Within ML-HSE, hexagonal ordered BaAgSb0.5P0.5 in P-6m2, no. 187 is found to have a predicted energy gap of 0.40 eV.
amorphous Zr71Hf21La8 oxide was studied in ML-r2SCAN+rVV10 (remark: a learned potential made the glass), where its E equals 135 GPa.
a (101)-oriented tetragonal Ba4Mn2Ti2O11 surface in P42/mmc, no. 131 was studied in ML-r²SCAN, where its VBM depth below vacuum equals 3.62 eV.
Within ML-r2SCAN+rVV10 with HSE06 band edges, the face-centered cubic Rh(110)/orthorhombic Ba2ZnBi2(011) interface (remark: this method failed a lab check) is found to have a φBn of 0.26 eV.
Within ML-r2SCAN and r2SCAN+rVV10, monoclinic CoHF3 in P21/c, no. 14 is found to have a clamped-ion dielectric permittivity ε(∞) of 2.37.
Within ML-r²SCAN, orthorhombic Zr3TlN in Cmcm, no. 63 is found to have a predicted energy gap of 0.00 eV.
Within ML-r²SCAN, the Mo3Ga/GaSb(110) metal-semiconductor junction is found to have an interface energy E_int of 1.42 J/m².
a (001)-oriented orthorhombic CoOGe surface in Pnma, no. 62 was studied in ML-r²SCAN, where its electron work function equals 4.68 eV.
SiO2/HfO2 (amorphous, oxide dipole layer with Sc/Li = 75/25) was studied in ML-r²SCAN (remark: a learned potential made the glass; this method failed a lab check; the HfO2 is largely crystalline), where its ΔVth equals -0.406 V.
the ScP/Ga2AsSb(001) metal-semiconductor junction was studied in ML-r²SCAN, where its interface energy E_int equals 0.75 J/m².
orthorhombic CuSbTe in Pnma, no. 62 was studied in ML-HSE, where its predicted energy gap equals 0.25 eV.
Within ML-HSE06+SOC, the InP/GaSb0.6875As0.3125 heterojunction, strained to InP (001) (remark: this method failed a lab check) is found to have a valence band offset Ev(InP) − Ev(GaAs0.3125Sb0.6875) of -1.00 eV.
Within ML-r²SCAN, the ScPt/InP(110) metal-semiconductor junction is found to have an interface energy E_int of 0.15 J/m².
monoclinic ordered CaSnAs0.5P1.5 in C2, no. 5 was studied in ML-r2SCAN and r2SCAN+rVV10, where its static k value equals 13.6.
Within ML-r2SCAN+rVV10, Na3BI6 in C2/m is found to have an electron band mass of 1.41 m₀.
Within ML-r²SCAN, amorphous Si32Y24Al23La21 oxide (remark: a learned potential made the glass) is found to have a predicted electronic band gap taking tail states into account of 4.47 eV.